crystal	method	remark	work of separation W_sep [J/m²]
Rh (111) bonded to Al-terminated Nb2AlC (0001)	ML-r²SCAN+rVV10	this method failed a lab check	5.10
Ca(111) on CaO(110) (rock salt structure)	ML-r²SCAN+rVV10	this method failed a lab check	1.46
Ir (001) bonded to LaGaO3 (100)	ML-r²SCAN+rVV10	this method failed a lab check	2.01
Ta (110) bonded to W2C (111)	ML-r²SCAN+rVV10	this method failed a lab check	4.61
Au (001) bonded to TiSi-terminated Ti5Si3 (10−11)	ML-r²SCAN+rVV10	this method failed a lab check	3.24
TiAl(101) on MgWO4(010) (wolframite structure)	ML-r²SCAN+rVV10	this method failed a lab check	1.21
Cu3Au (111) bonded to LiYF4 (112)	ML-r²SCAN+rVV10	this method failed a lab check	0.44
Cu (111) bonded to ZnWO4 (010)	ML-r²SCAN+rVV10	this method failed a lab check	0.84